PrRh₂Si (I4₁/amd) was studied in ML-DFT-r2SCAN (remark: 4f levels left out), where its estimated band gap equals 0.00 eV.
Within ML-DFT-r2SCAN, Al6IrRh2 (C2/m) is found to have an estimated band gap of 0.00 eV.